Estimated by a model fitted to DFT

crystal & theory & remark & work of separation W$_{sep}$ [J/m^2] \\
\hline
cubic ZrRh$_3$(100)/cubic LiF(100) junction & estimated r²SCAN+rVV10 & this method failed a lab check: work of separation & 0.89 \\
Pm-3m ScRh3(110) on P-3m1 ZrTe2(0001) & estimated r²SCAN+rVV10 & - & 1.85 \\
tetragonal TiAlN$_2$(001) [rock salt (100)]/cubic K(100) junction & estimated r²SCAN+rVV10 & - & 0.38 \\
TiO$_2$(101) [P4$_2$/mnm]/tetragonal La$_2$Pd$_2$O$_5$(100) junction & estimated r²SCAN+rVV10 & - & 1.56 \\
tetragonal PdHg(111)/trigonal Si$_3$N$_4$(10-10) junction & estimated r²SCAN+rVV10 & this method failed a lab check: work of separation & 1.85 \\
cubic RhSi(100)/cubic BaS(100) junction & estimated r²SCAN+rVV10 & this method failed a lab check: work of separation & 1.39 \\
I41/amd Sn(110) on R-3m NaRhO2(0001) & estimated r²SCAN+rVV10 & this method failed a lab check: work of separation & 0.91 \\
Fm-3m Pd(100) on P21/m HfSe3(101) & estimated r²SCAN+rVV10 & this method failed a lab check: work of separation & 2.04 \\